Machine-learning estimates for possibly hypothetical materials (not first-principles results):

Crystal	Symmetry	System	Functional	Remark	Result
F8Mg2Pd	P6_3cm	Li-for-Mg substitution	an ML model of the study of a defect (r2SCAN, against HSE06's band edges, with one trapped carrier's self-interaction removed)	further charges may be stable	defect's formation energy in mid-gap, under the growth that favours it 0.9 eV
AsCs2Li	Cmcm	-	ML-r2SCAN+rVV10	-	mean lattice thermal conductivity with one isotope of each element at 300 K by the Boltzmann equation in r2SCAN 0.8 W/(m K)
β-Ga2O3(001) with a Lu3Si5 overlayer	-	-	ML-r2SCAN	-	interface energy -2.9 J/m²
interface between CuAu(101) and ZrSi(210)	-	-	ML-r2SCAN+rVV10	this method failed a lab check	work of separation 2.7 J/m²